Estimated by a model fitted to DFT

BN (F-43m), Li on B's site next to Re on B's site
functional: surrogate HSE06 hybrid DFT
remark: shallow levels aren't counted
transition level above valence band (+1/0): 0.71 eV

α-aluminium oxide (R-3c, #167), C–K defect pair (C_i–K_i)
functional: ML-predicted HSE06 hybrid DFT
remark: shallow levels aren't counted
transition level above valence band (0/-1): 5.02 eV

rock-salt magnesia, Al–Be defect pair (Al_Mg–Be_i)
functional: ML-HSE06 hybrid DFT
remark: shallow levels aren't counted
transition level above valence band (+1/0): 6.53 eV

bixbyite indium sesquioxide, S–F defect pair (S_O–F_i)
functional: ML-predicted HSE06 hybrid DFT
remark: shallow levels aren't counted
transition level above valence band (+3/+1): 1.04 eV